Estimates for ideal, clean interfaces

1. L12 VRh₃ (111)/1T-PtTe₂ (0001) junction: ML-estimated r2SCAN+rVV10 ideal work of separation 2.1 J/m2
2. ZrSi2-type HfGe₂ (010)/fluorite-type NiSi₂ (110) junction: ML-estimated r2SCAN+rVV10 ideal work of separation 2.7 J/m2
3. Im-3m Mo(110) on Pm-3m NbO(100): ML-estimated r2SCAN+rVV10 ideal work of separation 4.63 J/m2
4. I4/mcm W5Si3(101) on R-3m NaTlO2(10-14): ML-estimated r2SCAN+rVV10 (remark: this method failed a lab check: work of separation) ideal work of separation 2.24 J/m2